A machine-learned model estimated all of the following values to approximate the stated functional; they are not calculations or measurements. Some random noise has been added.

For a system consisting of Ir(111) in contact with MoB2(01-12) (rhombohedral MoB2 structure) across an interface containing Cl at a coverage of 2/3 ML (remark: not checked against measurements), the ML-estimated DFT-r2SCAN relaxed separation work is 0.6 J/m².
The ML-estimated DFT-r2SCAN interfacial work of separation (both surfaces relaxed, impurity retained by the one that binds it more strongly) for the W(110)-on-Si-terminated CoSi(111) (FeSi structure) interface carrying 1.3e15 atoms/cm² of C (remark: not checked against measurements) is 2.29 J/m².
The ML-estimated DFT-HSE06 data give the E_bind (neutral defects, positive if bound) for interstitial C next to interstitial Zn in diamond-cubic Ge (Fd-3m) as 1.7 eV.
As for an overlayer of Sb(0001) on LaPO4(010) (monazite structure) with 12.4 atoms of Cl per square nanometre at the buried interface (remark: not checked against measurements), the work of adhesion (energy per area to part the interface into relaxed surfaces, leaving the impurity where the energy is lower) with ML-estimated DFT-r2SCAN comes out at 0.2 J/m².
The ML-estimated DFT-HSE06 data give the binding energy (neutral defects, energy released on pairing) for the F$_{\mathrm{S}}$–Au$_{\mathrm{i}}$ complex in cubic zinc monosulfide as about 2.84 eV.
With ML-estimated r2SCAN+rVV10, the relaxed adhesion energy (work per area to split the interface, minimized over which surface keeps the impurity) for TiN(001) on Hf-terminated HfB2(0001) (aluminium diboride structure) with 7.8 atoms/nm² of H trapped beneath the film (remark: this method has passed no lab check, and failed one on pairs that react) is 1.43 J/m².
If you need the stepwise interstitial binding energy for a cluster of three Al substituted next to a vacancy in diamond cubic Si (Fd-3m) after capturing the Ag interstitial (remark: all defects neutral), ML-estimated DFT-HSE06 gives about 3.1 eV.
